Learned estimates of DFT results for materials that may not exist (not first-principles results):

Crystal & Functional & Remark & Mass density (ρ) [g/cm³] \\
\hline
amorphous Hf16.6Ta12.2Zr2.5O68.7 & ML-r2SCAN+rVV10 & a learned potential made the glass & 8.53 \\
amorphous Co50Fe33B7Zr10 & ML-r2SCAN & a learned potential made the glass & 7.98 \\